{"formula": "junction between GaAs and Al0.1875Ga0.8125As0.5625Sb0.4375, pseudomorphic on In0.375Al0.625As(110)", "xc": "ML-HSE06+SOC", "remark": "this method failed a lab check", "electron barrier from the first layer into the second [eV]": 0.5}
{"formula": "BaSi2SnRuO12", "sg": "Cmc21", "xc": "ML-hybrid DFT (HSE06)", "predicted band gap [eV]": 2.1}
{"formula": "hafnium germanide Hf3Ge", "sg": "P42/n", "case": "(121) facet", "xc": "ML-r2SCAN+rVV10", "work function [eV]": 3.8}
{"formula": "BrLi3O", "sg": "Pm-3m", "case": "Br-site vacancy (V_{Br})", "xc": "ML-hybrid DFT (HSE06)", "remark": "further charges may be stable", "transition level above valence band (0/-1) [eV]": 4.6}